This document contains no calculations or measurements, only machine-learned estimates of what each named method would give. Some random noise has been added.

In the case of substitutional Al on the Si site at the interface between Mo3Ga (relaxed from COD 4003990) and Si(110) (remark: an idealized interface), the energy of segregation (dopant at the optimal interface site minus dopant in the semiconductor) from ML-estimated r2SCAN is -1.28 eV.
The short answer is that the ML-estimated HSE06 defect binding energy (pair and separate parts all uncharged, positive means bound) for one In atom in place of a host Si atom with Sb at a site normally held by Ge as its nearest neighbour in SiGe, ordered as zinc blende (the real alloy is random) is 1.3 eV.
The ML-estimated r2SCAN functional places the impurity-modified work of separation for La(111) on rock salt-type TaC(110) with 1.1e15 O atoms per square centimetre trapped beneath the film (remark: not checked against measurements) at 1.01 J/m2.
ML-estimated r2SCAN interfacial dopant segregation energy for Te substituting for Si where Nb meets Si(110) (remark: an idealized interface): -1.71 eV.
Our ML-estimated r2SCAN estimate of the relaxed separation work (lower of the values for leaving the impurity on the film or on the substrate) for the Ru(0001)/spinel-type MgGa2O4(001) boundary decorated with 5.8e14 atoms/cm² of B (remark: not checked against measurements) is 1.54 J/m².
If ML-estimated HSE06 is used for the nearest-neighbour configuration of one Zr atom in place of a host W atom and an adsorbed Ta atom in monolayer WSe2, the resulting pair dissociation energy (energy needed to split the neutral pair into isolated neutral defects) is 1.8 eV.
ML-estimated HSE06 puts the defect-pair binding energy for a defect pair in rutile GeO2 with the Si-on-O substitution next to substitutional Cl on the O site (remark: all defects neutral) at 0.9 eV.
